Estimated by a model fitted to DFT

compound; symmetry; case; theory; remark; result
GaAs; -; interstitial Co atoms with charge +3, zinc-blende; estimated r2SCAN; -; migration barrier 1 eV
wurtzite BeO; -; F-on-O substitution directly beside substitutional Sr on the Be site; ML-HSE06; -; binding energy (positive if they attract) (F_O(-3) + Sr_Be(-2) → F_O–Sr_Be(-5)) 1.64 eV
zinc-blende GaSb; F-43m; vacancy on the Sb sublattice and Mg at a site normally held by Ga side by side; ML-HSE06; -; reaction energy gain for Mg_Ga(-1) + v_Sb(+1) → Mg_Ga–v_Sb(0) 0.77 eV
SrTiO3; I4/mcm; tellurium hopping via vacancies, tetragonal, on O's site, paired with a vacancy of O, charge +2; ML-estimated r2SCAN; -; migration barrier 1.49 eV
zinc-blende CdTe; -; Ca interstitial [+2]; ML-predicted HSE06; -; hopping barrier for long-range diffusion 0.94 eV
c-Si; -; F on Si's site next to Sb on Si's site; ML-HSE06; shallow levels aren't counted; transition level below conduction band (+1/0) 0.64 eV
wurtzite AlN; P63mc; interstitial cobalt paired with a N_i interstitial; ML-predicted HSE06; -; binding energy associated with Co_i(-1) + N_i(-1) → Co_i–N_i(-2) 2.29 eV
GaN; P63mc; vacancy-assisted Cl on N sites (with V_N) in charge state +1, wurtzite; surrogate r2SCAN; -; migration barrier 4.24 eV
4H-SiC; -; Ga in place of one C atom beside a B_Si substitution; surrogate HSE06; shallow levels aren't counted; transition level for 0/-1 relative to the VBM 1.38 eV
SiGe; -; interstitial Zn [+1], ordered zinc-blende; ML-estimated r2SCAN; -; kinetic barrier to long-range diffusion 0.48 eV
ferroelectric orthorhombic HfO2; -; substitutional selenium on the oxygen sublattice next to an Y_Hf substitution; ML-predicted HSE06; -; binding energy (positive if they attract) (Se_O(+4) + Y_Hf(-1) → Se_O–Y_Hf(+3)) 0.96 eV
beta-Si3N4; -; La_Si-Mg_Si complex; ML-predicted HSE06; -; binding energy (positive if they attract) (La_Si(+1) + Mg_Si(0) → La_Si–Mg_Si(+1)) 1.64 eV
baddeleyite (ZrO2); -; I on O's site next to Y on Zr's site; ML-HSE06; shallow levels aren't counted; ε(0/-2) − E_V 4.88 eV
TaN; P-6m2; Li substituting Ta and migrating via a Ta vacancy, WC-type; ML-r2SCAN; -; kinetic barrier to long-range diffusion 2.95 eV
hafnon, HfSiO4; -; S in place of one O atom beside Ag on the Si site; ML-HSE06; -; equilibrium binding energy at mid-gap 0.88 eV
C; Fd-3m; Co interstitial with charge +2, diamond-cubic; ML-estimated r2SCAN; -; hopping barrier for long-range diffusion 1.02 eV
bulk hexagonal BN; -; Sr_B-Ta_B pair; ML-estimated HSE06; -; binding energy (positive if they attract) (Sr_B(-1) + Ta_B(0) → Sr_B–Ta_B(-1)) 1.21 eV
bixbyite Y2O3; -; single Ge atom replacing Y with a single Cl interstitial as its nearest neighbour; surrogate HSE06; -; binding energy of the complex formed via Ge_Y(-1) + Cl_i(-1) → Ge_Y–Cl_i(-2) 0.41 eV
bixbyite In2O3; -; 1NN complex of a vacant O site with one P atom in place of a host O atom; ML-predicted HSE06; -; binding energy (positive if they attract) (P_O(+3) + v_O(+2) → P_O–v_O(+5)) -1.18 eV
zircon, ZrSiO4; -; Zn on the Si sublattice and a single Ag atom replacing Si side by side; estimated HSE06; -; fixed-charge binding energy for Ag_Si(-2) + Zn_Si(-2) → Ag_Si–Zn_Si(-4) -0.82 eV
hexagonal La2O3; -; vacancy-mediated C_O (V_O partner) carrying total charge -2; ML-predicted r2SCAN; -; migration barrier 2.19 eV
YOF; -; +3 state of diffusing La interstitials, rhombohedral; estimated r2SCAN; -; activation energy for migration 2.39 eV
rock-salt TiC; -; In substituting C and migrating via a C vacancy; ML-r2SCAN; -; migration energy 5.18 eV
alpha-quartz SiO2; -; first-neighbour pair formed by a single Fe interstitial and substitutional P on the Si site; surrogate HSE06; -; binding energy (attraction positive) for P_Si(0) + Fe_i(0) → P_Si–Fe_i(0) 1.28 eV